Estimated by a model fitted to DFT

We ran ML-estimated HSE06 on Li on Si's site next to Sc on Si's site in sinoite (Si2N2O) and found that its binding energy for Li_Si(-1) + Sc_Si(-1) → Li_Si–Sc_Si(-2) is 0.09 eV. When a complex of interstitial Mn and interstitial Ni in diamond cubic Si (Fd-3m) is calculated with ML-HSE06, the Fermi-level-dependent binding energy at mid-gap is 0.32 eV. When substitutional N on the O sublattice paired with N replacing an O atom in monoclinic HfO2 is calculated with ML-HSE06, the binding energy with the Fermi level at the host's own trapped hole's level is -2.02 eV. We ran estimated HSE06 on Na replacing an Al atom next to Si replacing an Al atom in wurtzite AlN and found that its binding energy for all-neutral constituents is 5.31 eV. We ran estimated HSE06 on K on Si's site next to Mg on Si's site in β-Si3N4 and found that its binding energy with the Fermi level at the valence band's top is 2.44 eV. We ran ML-estimated HSE06 on O on N's site next to interstitial Li in wurtzite GaN and found that its equilibrium binding energy at mid-gap is -0.55 eV. When the Y_Zn-Zn_O complex in crystalline InGaZnO4, with Ga and Zn ordered in rows is calculated with ML-estimated HSE06, the neutral-state association energy is 1.12 eV. We ran ML-HSE06 on Ti on W's site next to interstitial Li in bulk 2H-WS2 and found that its energy released by the reaction Ti_W(-1) + Li_i(+1) → Ti_W–Li_i(0) is 0.58 eV. When the B_Al-Co_i complex in zinc-blende AlAs is calculated with ML-HSE06, the pair binding energy (B_Al(0) + Co_i(0) → B_Al–Co_i(0)) is 0.25 eV. When the Mn_i defect as a nearest neighbour of substitutional As on the Ga site in In0.5Ga0.5As, with In and Ga in alternate (001) planes (the real alloy is mostly random) is calculated with estimated HSE06, the binding energy evaluated at the valence band's top is -0.29 eV. We ran surrogate HSE06 on Mo at an Y site beside Al at an Y site in C-type Y2O3 and found that its binding energy of the pair in charge state +3 is 0.69 eV. When a single Hf atom replacing Al paired with a single In atom replacing Al at nearest-neighbour distance in α-Al2O3 is calculated with estimated HSE06, the fixed-charge binding energy (q = +1) is 0.09 eV. When Cu on Zr's site next to Y on Zr's site in Hf0.5Zr0.5O2 in hafnia's polar orthorhombic form, with Hf and Zr in alternate (001) planes is calculated with surrogate HSE06, the binding energy of the pair in charge state -1 is 0.64 eV. When a complex of the Ti vacancy and substitutional Zn on the Ti site at nearest-neighbour separation in anatase TiO2 is calculated with estimated HSE06, the binding energy (positive if they attract) (Fermi level at mid-gap) is 0.41 eV. When an interstitial Na atom next to substitutional Sr on the Zn site in zinc-blende ZnTe is calculated with ML-estimated HSE06, the complex binding energy for total charge +1 is 0.16 eV. When an extra, interstitial Na atom beside Sn substituting for Ge in tetragonal GeO2 is calculated with ML-HSE06, the binding energy in the neutral charge state is 0.05 eV. We ran ML-HSE06 on the As_P-Se_P pair in zinc-blende GaP and found that its pair binding energy for a Fermi level at mid-gap is -0.04 eV. When carbon in place of one oxygen atom paired with a vacancy on the oxygen site in rutile SnO2 is calculated with ML-estimated HSE06, the association energy for C_O(+2) + v_O(+2) → C_O–v_O(+4) is -0.42 eV. When a single N interstitial and substitutional B on the C site on neighbouring sites in beta-SiC is calculated with ML-HSE06, the binding energy (positive if they attract) (between neutral defects) is 2.16 eV. When a vacancy left by a missing S atom immediately neighbouring Mo substituting for Zn in zinc-blende ZnS is calculated with ML-HSE06, the binding energy in the neutral charge state is 1.09 eV. We ran ML-estimated HSE06 on Ca on Mo's site next to interstitial Be in bulk 2H-MoS2 and found that its binding energy, neutral complex from neutral partners is 3.52 eV. We ran estimated HSE06 on the Cl interstitial adjacent to In substituting for Zr in monoclinic ZrO2 (P21/c) and found that its binding energy (positive if they attract) (In_Zr(-1) + Cl_i(-1) → In_Zr–Cl_i(-2)) is 0.2 eV. When the nearest-neighbour configuration of Ti on the In sublattice and substitutional Ga on the In site in ZB InP is calculated with ML-HSE06, the binding energy (positive if they attract) (between neutral defects) is -0.03 eV. We ran estimated HSE06 on a zirconium atom occupying a gallium site beside a nitrogen atom occupying an arsenic site in zinc-blende GaAs (F-43m) and found that its binding energy (positive if they attract) (N_As(0) + Zr_Ga(+1) → N_As–Zr_Ga(+1)) is 0.27 eV.